Estimates from a network trained on simulations (not first-principles results)

## glassy TiMoPd (atomic ratio Ti:Mo:Pd = 65:27:8)
ML-r²SCAN results
remark: a learned potential made the glass; the modulus is about 15% above a fully relaxed glass's
Young's modulus: 102 GPa

## amorphous Fe35Co50Nb15
ML-r²SCAN results
remark: a learned potential made the glass; the modulus is about 15% above a fully relaxed glass's
Young's modulus: 156 GPa

## Si₁₉.₃Ti₅.₆Al₅.₃B₄.₉O₆₅ glass
ML-r²SCAN+rVV10 results
remark: a learned potential made the glass
Young's modulus: 63 GPa

## W₁₂Hf₉.₇Si₇.₆O₇₀.₇ glass
ML-r²SCAN+rVV10 results
remark: a learned potential made the glass
Young's modulus: 54 GPa

## Zn₂₇.₉Mg₁₂.₅Ga₇.₇O₅₁.₉ glass
ML-r²SCAN+rVV10 results
remark: a learned potential made the glass
Young's modulus: 98 GPa

## amorphous Al48Y25Hf14Si13 oxide
ML-r²SCAN+rVV10 results
remark: a learned potential made the glass
Young's modulus: 124 GPa

## Ti₂₀.₅La₁₅.₄O₆₄.₁ glass
ML-r²SCAN+rVV10 results
remark: a learned potential made the glass
Young's modulus: 98 GPa

## Hf₁₈.₆Mg₁₆.₆La₄.₄O₆₀.₄ glass
ML-r²SCAN+rVV10 results
remark: a learned potential made the glass
Young's modulus: 129 GPa

## Si₃₈.₄Al₃.₈O₈.₇N₄₉.₂ glass
ML-r²SCAN+rVV10 results
remark: a learned potential made the glass
Young's modulus: 235 GPa

## Si₂₁.₅B₂₁.₅O₁₉.₉N₃₇ glass
ML-r²SCAN+rVV10 results
remark: a learned potential made the glass
Young's modulus: 139 GPa

## Si₃₂.₆Ca₇.₂O₃₆.₂N₂₄.₁ glass
ML-r²SCAN+rVV10 results
remark: a learned potential made the glass
Young's modulus: 120 GPa

## Al₁₈.₈In₁₅.₃P₄.₂O₆₁.₇ glass
ML-r²SCAN+rVV10 results
remark: a learned potential made the glass
Young's modulus: 113 GPa

## amorphous La42Mg30Y16Hf12 oxide
ML-r²SCAN+rVV10 results
remark: a learned potential made the glass
Young's modulus: 99 GPa

## SnGeTeSe glass (atomic ratio Sn:Ge:Te:Se = 5:64:9:22)
ML-r²SCAN+rVV10 results
remark: a learned potential made the glass
Young's modulus: 49 GPa

## amorphous Ge28As6Se42Te24
ML-r²SCAN+rVV10 results
remark: a learned potential made the glass
Young's modulus: 18 GPa

## P₂₁.₃Si₇.₆Ge₂.₉O₅₅.₉N₁₂.₃ glass
ML-r²SCAN+rVV10 results
remark: a learned potential made the glass
Young's modulus: 72 GPa

## amorphous B59Ba41 oxide
ML-r²SCAN+rVV10 results
remark: a learned potential made the glass
Young's modulus: 43 GPa

## amorphous Si95Ba5 oxynitride with 40% N
ML-r²SCAN+rVV10 results
remark: a learned potential made the glass
Young's modulus: 124 GPa

## amorphous In48Sb18Ge16Te18
ML-r²SCAN+rVV10 results
remark: a learned potential made the glass
Young's modulus: 41 GPa

## a-Co0.08B0.26P0.66
ML-r²SCAN results
remark: a learned potential made the glass; the modulus is about 15% above a fully relaxed glass's
Young's modulus: 96 GPa

## ZrSe glass (atomic ratio Zr:Se = 28:72)
ML-r²SCAN+rVV10 results
remark: a learned potential made the glass
Young's modulus: 34 GPa

## Al₁₇.₁Si₁₃.₈La₆.₃O₆₂.₈ glass
ML-r²SCAN+rVV10 results
remark: a learned potential made the glass
Young's modulus: 91 GPa

## NbGeSbS glass (atomic ratio Nb:Ge:Sb:S = 9:28:17:46)
ML-r²SCAN+rVV10 results
remark: a learned potential made the glass
Young's modulus: 32 GPa

## Hf₂₂.₇Ti₈.₁La₃O₆₆.₂ glass
ML-r²SCAN+rVV10 results
remark: a learned potential made the glass
Young's modulus: 135 GPa